# Values estimated by a neural network for real and hypothetical materials

When Ti6Al2GaSb3O24 in P2/c (at 300 K) is calculated with ML-r²SCAN, the isotopically pure lattice thermal conductivity is 7.2 W/m·K.
We ran ML-r2SCAN+rVV10 on Tl2TeS in Cm, #8 (evaluated at temperature T = 300 K) and found that its isotopically pure lattice thermal conductivity is 0.46 W/m·K.
We ran ML-r2SCAN+rVV10 on Sr4CuAsS3 in P63/mmc (temperature: 300) and found that its isotope-pure κph at T = 300 K, averaged over directions (BTE, r2SCAN) is 3.7 W/m·K.
We ran ML-r²SCAN on RbLiLa2S4 in Cmcm (temperature: 300) and found that its isotope-pure κph at T = 300 K, averaged over directions (BTE, r2SCAN) is 2.14 W/m·K.
When Ba3CaTiC2O10 in Pmc21 is calculated with ML-r²SCAN, the isotope-pure κph at T = 300 K, averaged over directions (BTE, r2SCAN) is 1.26 W/m·K.
We ran ML-r²SCAN on Cs2Cr3Te4 in P-1, #2 and found that its isotope-pure κph at T = 300 K, averaged over directions (BTE, r2SCAN) is 0.55 W/m·K.
When SrCaSn in Pnma, #62 is calculated with ML-r2SCAN+rVV10, the isotope-pure κph at T = 300 K, averaged over directions (BTE, r2SCAN) is 2.17 W/m·K.
When SrHf3Sn8O23 in Cmmm, #65 is calculated with ML-r²SCAN, the isotope-pure κph at T = 300 K, averaged over directions (BTE, r2SCAN) is 14.2 W/m·K.
We ran ML-r2SCAN+U on RbNiF3 in R-3m (at 300 K) and found that its isotopically pure lattice thermal conductivity is 2.70 W/m·K.
We ran ML-r2SCAN+rVV10 on Al4GeAs2Se in I-4, #82 (temperature: 300) and found that its isotope-pure κph at T = 300 K, averaged over directions (BTE, r2SCAN) is 36 W/m·K.
When Li3Zr2AgF12 in P1 (at 300 K) is calculated with ML-r²SCAN, the isotopically pure lattice thermal conductivity is 1.17 W/m·K.
When TlIn(BO3)2 in R32, #155 (evaluated at temperature T = 300 K) is calculated with ML-r²SCAN, the isotopically pure lattice thermal conductivity is 6.2 W/m·K.
When Cs4IrAlSb4 in Pnma, #62 (temperature: 300) is calculated with ML-r2SCAN+rVV10, the isotope-pure κph at T = 300 K, averaged over directions (BTE, r2SCAN) is 0.34 W/m·K.
We ran ML-r²SCAN on CaO3 in Aea2, #41 (evaluated at temperature T = 300 K) and found that its isotopically pure lattice thermal conductivity is 3.12 W/m·K.
We ran ML-r2SCAN+U on Cu2Pd3O5 in P4_2/m, #84 (evaluated at temperature T = 300 K) and found that its isotopically pure lattice thermal conductivity is 33 W/m·K.
We ran ML-r2SCAN+U on ZnCoTeO6 in P-31c, #163 (evaluated at temperature T = 300 K) and found that its isotopically pure lattice thermal conductivity is 6.5 W/m·K.